# ML estimates for known or invented materials

Cr(110) on TiSi(110) (FeB structure) | ML-r2SCAN+rVV10 (remark: this method failed a lab check) | separation work: 3.51 J/m²
Bi2PdHfSe6 (C2/m, no. 12) | ML-r²SCAN | effective mass of electrons: 0.61 m₀
La8AsP3Te4 (R-3m, no. 166) | ML-HSE | estimated electronic band gap: 0.00 eV
non-crystalline 80.2Nb2O5·19.8ZrO2 | ML-r²SCAN (remark: a learned potential made the glass) | static dielectric constant: 23.9
KCoVO4·H2O (Pc, no. 7) | ML-r2SCAN+U (remark: without LO-TO splitting) | ω_max(Γ): 3646 1/cm
SrCa2P2 (I-4, no. 82) | ML-r2SCAN+U | estimated electronic band gap: 2.00 eV
La3BeCrSe7 (P63, no. 173) | ML-r2SCAN and HSE06 | total (electronic + ionic) dielectric constant: 17.0
Pm-3m TbZn(100) on P63/mmc AgCoO2(0001) | ML-r2SCAN+rVV10 with HSE06 band edges (remark: this method failed a lab check; 4f levels left out) | n-type Schottky barrier height: 0.92 eV
ScIn3O6 (P-1, no. 2), In interstitial, growth conditions most conducive to defect formation | ML-r2SCAN with HSE06 band edges (remark: further charges may be stable) | formation energy ΔEf with the Fermi level at the center of the bandgap: 0.64 eV
Be9In2Bi (P4/mmm, no. 123) | ML-r²SCAN | bulk modulus B: 81 GPa
Na2ErScGeSe7S (P-1) | ML-r2SCAN+rVV10 | formation enthalpy: -1.25 eV per atom
Lu2NiGe (F-43m, no. 216) | ML-GGA-PBEsol | electrical resistivity at 300 K: 66 uOhm cm
TeSe (P1, no. 1), Bi-on-Te substitution | an ML model of the study of a defect (r2SCAN+rVV10, against HSE06's band edges) (remark: further charges may be stable) | defect formation energy at mid-gap under the most favorable growth conditions: 0.53 eV
Co2PdSn (Fm-3m, no. 225) | ML-r²SCAN | formation enthalpy: 0.01 eV per atom
(010)-oriented Ni2CrSe4 surface (Imma, no. 74) | ML-r²SCAN | electron work function: 5.42 eV
CaTb2Se4 (Pnma, no. 62) | ML-GW (G0W0@r2SCAN) (remark: 4f levels left out) | estimated electronic band gap: 2.66 eV